Estimates, from a fitted model

compound | ML-estimated band gap [eV]
Ca2Ni2B4O10, 4.23
Sb2S0.7Se2.3, 1.22
K3Cr4FeO15 (P21/c), 1.44
RbNbS2O7, 3.77
Ca0.5Sr1.5Al2SnO7, 5.06
Ge3As2, 0.78
Ti4Se3O4, 0.42
Er0.8Ni0.96SbBr0.2, 0.51